* ReCsF$_8$ in P4/nmm: ML-r²SCAN energy distance from the lowest conduction band to the next 0.0 eV
* Pb$_2$Rb$_7$KO$_7$ in P2$_1$/c: ML-r²SCAN energy distance from the lowest conduction band to the next 0.1 eV
* ScLaK$_2$Te$_4$ in I4/mmm: ML-r²SCAN+rVV10 energy distance from the lowest conduction band to the next 0.0 eV
* B$_9$H$_{10}$HoS$_3$O$_9$ in P$\bar{1}$: ML-r²SCAN+rVV10 energy distance from the lowest conduction band to the next 0.1 eV
* HgTa2O3(PO4)2 in C2/c: ML-r²SCAN energy distance from the lowest conduction band to the next 0.1 eV
* CrHgO$_4$ in C2/c: ML-r²SCAN energy distance from the lowest conduction band to the next 0.1 eV
* MgZnAsO$_5$H in P2$_1$2$_1$2$_1$: ML-r²SCAN energy distance from the lowest conduction band to the next 1.7 eV
* AlInZnTeS$_3$ in P1: ML-r²SCAN+rVV10 energy distance from the lowest conduction band to the next 0.9 eV